# Learned estimates of DFT results for known or invented materials (not first-principles results)

| Compound | Space group | Theory | Result |
|---|---|---|---|
| Sc(ZrO3)F | Pnna | ML-DFT-HSE06 | ε_∞ 3.8 |
| ZrTi2CrGe3O14 | R3 | ML-DFT-HSE06 | ε_∞ 5.0 |
| LiSnAsTe | I212121 | ML-DFT-r2SCAN | ε_∞ 8 |
| YMg3BeB27 | Cm | ML-DFT-HSE06 | ε_∞ 9 |
| Cs3ZrTeBr5 | Cmmm | ML-DFT-r2SCAN | ε_∞ 3.5 |
| Cs2Li2MgGeSe4 | C222 | ML-DFT-r2SCAN | r2SCAN electronic dielectric constant 4.7 |
| SrCdAl4O8 | P-31m | ML-r2SCANh | ε_∞ 2.9 |
| Ba2CePoO6 | R-3 | ML-r2SCAN and HSE06 | ε_∞ 5.0 |